Compound; Space group; Theory; Result
monoclinic Co4NiIr3; C2/m, #12; ML-r2SCAN; plasma frequency 4.99 eV
Zr13MoAu3N16; I4/m; ML-PBEsol; phonon-limited resistivity at 300 K 69 μΩ cm